In place of calculations or measurements, all entries below give a machine-learned model's estimate of what the named method would yield. Some random noise has been added.

The ML-predicted HSE06 value of the defect binding energy (pair and separate parts all uncharged, positive means bound) for the Ru_i defect immediately neighbouring P occupying one Ge site in quartz-type GeO2 is 0.54 eV.
[ML-predicted HSE06] The neutral-pair binding energy (positive when the pair is more stable than its separate neutral parts) for the nearest-neighbour pair of an extra S atom between lattice sites and one P atom in place of a host Sb atom in zinc-blende GaSb is 0.72 eV.
For CaF2 with an extra Li atom between lattice sites sitting right next to Bi at a site normally held by F (remark: all defects neutral), ML-predicted HSE06 gives the defect-pair binding energy as 4.16 eV.
ML-predicted HSE06 predicts the pair stabilization energy (energy saved by combining two neutral defects into a neutral complex) for a single Sc adatom and the Se-on-S substitution in adjacent positions in the monolayer WS2 lattice to be 0.63 eV.
The ML-predicted HSE06 result for the binding energy (separated minus paired, all defects neutral) of the first-neighbour pair formed by a single Hf vacancy and a single Fe atom replacing Hf in polar orthorhombic HfO2 is 1.32 eV.
The table lists the ML-predicted HSE06 defect-defect binding energy for bixbyite Y2O3 with the Cl interstitial sitting right next to a single Mo atom replacing Y (remark: all defects neutral) as about 2.4 eV.
Estimated defect-pair binding energy for the first-neighbour pair formed by Ru on the B sublattice and the H_i defect in BN (F-43m) (remark: all defects neutral) (ML-predicted HSE06): about 0.8 eV.
Estimated neutral complex binding energy for substitutional Zn on the Si site and one Hf atom in place of a host Zr atom on neighbouring sites in zircon, ZrSiO4 (ML-predicted HSE06): about 0.3 eV.
Our ML-predicted HSE06 estimate of the pair binding energy (neutral charge states, negative if unbound) for the 1NN complex of O at an interstitial site with Cl on the O sublattice in Si2N2O is about 4.6 eV.
When the nearest-neighbour pair of one Ti atom in place of a host Ga atom and the Ni interstitial in GaP is treated with ML-predicted HSE06, the complex binding energy (sum of the two neutral formation energies minus that of the neutral pair) is about 0.8 eV.
The ML-predicted HSE06 functional places the pair binding energy (neutral charge states, negative if unbound) for the first-neighbour pair formed by O at an interstitial site and a single Te atom replacing O in wurtzite BeO at 1.1 eV.
In the ML-predicted HSE06 description of SiC (F-43m) containing Cr at a site normally held by Si and Ru at an interstitial site as nearest neighbours, the pair stabilization energy (energy saved by combining two neutral defects into a neutral complex) is 2.3 eV.
When P substituting for O and a single Be atom replacing Hf in adjacent positions in the polar orthorhombic HfO2 lattice is treated with ML-predicted HSE06, the neutral complex binding energy is about 4.1 eV.
